Chapter 3 focuses on Co0.75Mg0.25Re2O8, with an ML-estimated band-gap energy of 2.02 electron-volts.

Chapter 3 focuses on P0.98As0.02, with an ML-estimated band-gap energy of 0.32 electron-volts.

Chapter 3 focuses on CdIn2Ni2Se5, with an ML-estimated band-gap energy of 1.37 electron-volts.

Chapter 3 focuses on Sb2Se1.4S1.6 [Pnma, No. 62], with an ML-estimated band-gap energy of 1.34 electron-volts.

Chapter 3 focuses on SrMnH9, with an ML-estimated band-gap energy of 2.66 electron-volts.

Chapter 3 focuses on KSc0.3Er0.7Cl4, with an ML-estimated band-gap energy of 5.36 electron-volts.

Chapter 3 focuses on Cd0.2Ga0.8Sb0.66Te0.34, with an ML-estimated band-gap energy of 0.89 electron-volts.

Chapter 3 focuses on TeMo2S3, with an ML-estimated band-gap energy of 1.34 electron-volts.

Chapter 3 focuses on Cu1.86Li0.14SnS3, with an ML-estimated band-gap energy of 0.83 electron-volts.

Chapter 3 focuses on K0.7Cs0.3CeCdS3, with an ML-estimated band-gap energy of 2.24 electron-volts.

Chapter 3 focuses on Sn0.06Te0.08Pb0.94Se0.92, with an ML-estimated band-gap energy of 0.01 electron-volts.

Chapter 3 focuses on NaSiPSe4, with an ML-estimated band-gap energy of 2.38 electron-volts.

Chapter 3 focuses on Cd0.96Ni0.04SiO3, with an ML-estimated band-gap energy of 5.51 electron-volts.

Chapter 3 focuses on Hg0.6Zn2.4S2Se, with an ML-estimated band-gap energy of 1.92 electron-volts.

Chapter 3 focuses on W(ClO)2, with an ML-estimated band-gap energy of 2.84 electron-volts.

Chapter 3 focuses on Ce(CuTe)3, with an ML-estimated band-gap energy of 0.46 electron-volts.